Machine-learning estimates, not calculations

Crystal  Functional  Remark  Result
film of HgIn(10-14) (R-3m) on SrHfO3(010) (Pnma)  estimated r²SCAN+rVV10  this method failed a lab check: work of separation  ideal work of separation (W_sep) 0.77 J/m2
film of ZrN(100) (Fm-3m) on Zr(10-11) (P63/mmc)  estimated r²SCAN+rVV10  -  ideal work of separation (W_sep) 3.11 J/m2
film of YGe(001) (Cmcm) on ZrAl3(001) (I4/mmm)  estimated r²SCAN+rVV10  -  ideal work of separation (W_sep) 1.85 J/m2
Fm-3m HfC(100) on I-4 Cu2ZnSnS4(001)  estimated r²SCAN+rVV10  this method failed a lab check: work of separation  ideal work of separation (W_sep) 1.44 J/m2
Ca(111) on NaF(110) (rock salt structure)  estimated r²SCAN+rVV10  this method failed a lab check: a work of adhesion's change between two substrates  separation work 0.73 J/m2
film of CuAlS2(110) (I-42d) on CdSe(110) (F-43m)  estimated r²SCAN+rVV10  -  ideal work of separation (W_sep) 0.42 J/m2
film of FePt(101) (P4/mmm) on WSe2(0001) (P63/mmc)  estimated r²SCAN+rVV10  this method failed a lab check: work of separation  ideal work of separation (W_sep) 0.68 J/m2
film of Nb3B4(001) (Immm) on MoC(10-10) (P-6m2)  estimated r²SCAN+rVV10  -  ideal work of separation (W_sep) 5.23 J/m2
Fm-3m CdF2(111) on Pnma K2SO4(100)  estimated r²SCAN+rVV10  -  ideal work of separation (W_sep) 0.39 J/m2
film of Ni3N(11-21) (P6322) on ZrS3(001) (P21/m)  estimated r²SCAN+rVV10  this method failed a lab check: work of separation  ideal work of separation (W_sep) 1.31 J/m2
P4/mmm CuAu(110) on P21/c TaON(11-1)  estimated r²SCAN+rVV10  this method failed a lab check: work of separation  ideal work of separation (W_sep) 1.24 J/m2
film of Sr4As2O(001) (I4/mmm) on InSe(0001) (R3m)  estimated r²SCAN+rVV10  -  ideal work of separation (W_sep) 0.43 J/m2
film of CuTe(001) (Pmmn) on ScSi(010) (Cmcm)  estimated r²SCAN+rVV10  -  ideal work of separation (W_sep) 1.24 J/m2
C2/m Pt3Si(11-1) on P42/mnm MgF2(101)  estimated r²SCAN+rVV10  this method failed a lab check: work of separation  ideal work of separation (W_sep) 0.61 J/m2
film of LaNi2(111) (Fd-3m) on In2Ge2O7(010) (C2/m)  estimated r²SCAN+rVV10  this method failed a lab check: work of separation  ideal work of separation (W_sep) 2.71 J/m2
film of Na3OCl(100) (Pm-3m) on MnO2(100) (P42/mnm)  estimated r²SCAN+rVV10  -  ideal work of separation (W_sep) 1.45 J/m2
film of RuO2(110) (P42/mnm) on TiB2(10-12) (P6/mmm)  estimated r²SCAN+rVV10  -  ideal work of separation (W_sep) 5.09 J/m2
film of Pt(100) (Fm-3m) on Ti3Al(0001) (P63/mmc)  estimated r²SCAN+rVV10  -  ideal work of separation (W_sep) 6.23 J/m2
film of YbIn(110) (Pm-3m) on YbHg(100) (Pm-3m)  estimated r²SCAN+rVV10  -  ideal work of separation (W_sep) 1.92 J/m2
film of TbHg(110) (Pm-3m) on SnF3(110) (Fm-3m)  estimated r²SCAN+rVV10  this method failed a lab check: work of separation  ideal work of separation (W_sep) 2.79 J/m2
film of TaRu(110) (P4/mmm) on K2PtCl6(100) (Fm-3m)  estimated r²SCAN+rVV10  this method failed a lab check: work of separation  ideal work of separation (W_sep) 1.02 J/m2
film of CrB4(001) (Pnnm) on TiIr3(110) (Pm-3m)  estimated r²SCAN+rVV10  -  ideal work of separation (W_sep) 4.59 J/m2
film of MgBe2N2(0001) (P-3m1) on AlSb(111)B (F-43m)  estimated r²SCAN+rVV10  -  ideal work of separation (W_sep) 0.69 J/m2
film of Ti3AlC(111) (Pm-3m) on V3Sn(111) (Pm-3n)  estimated r²SCAN+rVV10  -  ideal work of separation (W_sep) 4.4 J/m2
Fm-3m Co(100) on I4/mcm Nb5Si3(100)  estimated r²SCAN+rVV10  -  ideal work of separation (W_sep) 4.71 J/m2
film of Co(0001) (P63/mmc) on TiGe2(111) (Fddd)  estimated r²SCAN+rVV10  -  ideal work of separation (W_sep) 2.9 J/m2
P63/mmc Tc(0001) on P4/mcc TaTe4(100)  estimated r²SCAN+rVV10  -  ideal work of separation (W_sep) 1.51 J/m2
film of Nb5Te4(110) (I4/m) on SiO2(100) (I-42d)  estimated r²SCAN+rVV10  this method failed a lab check: work of separation  ideal work of separation (W_sep) 1.12 J/m2
film of ZnGeP2(101) (I-42d) on CsICl2(01-12) (R-3m)  estimated r²SCAN+rVV10  -  ideal work of separation (W_sep) 0.39 J/m2
Ag(111) deposited on SrF2(111)  estimated r²SCAN+rVV10  this method failed a lab check: a work of adhesion's change between two substrates  separation work 0.43 J/m2
film of ZrN(100) (Fm-3m) on SiO2(001) (P41212)  estimated r²SCAN+rVV10  this method failed a lab check: work of separation  ideal work of separation (W_sep) 1.97 J/m2
film of MoSi2(110) (I4/mmm) on MoTe2(0001) (P63/mmc)  estimated r²SCAN+rVV10  this method failed a lab check: work of separation  ideal work of separation (W_sep) 0.83 J/m2